Surrogate-model predictions for real and hypothetical materials (not first-principles results)

crystal & symmetry & functional & shear modulus [GPa] \\
\hline
ordered ScHf$_{0.5}$Zr$_{0.5}$P$_2$ & P2/m & ML-DFT (r2SCAN) & 80 \\
Ca$_2$Se$_4$Ti & Immm & ML-DFT-PBEsol & 27.6 \\
CoHf$_3$Ni$_3$Rh$_2$ & Imma & ML-DFT (r2SCAN) & 77 \\
ordered Cs$_{0.5}$Rb$_{0.5}$Cu$_4$ & Cmmm & ML-DFT (r2SCAN) & 15.7 \\